Machine-learning estimates, not calculations

Task: estimate the estimated r2SCAN+rVV10 result for hexagonal CaP (10-10) covered by trigonal Si3N4 (10-10).
Answer: work of separation 2.9 J/m²

Q: What does estimated r2SCAN+rVV10 give for fcc Co (100) covered by tetragonal Ti5Te4 (100)?
A: The work of separation is 2.02 J/m².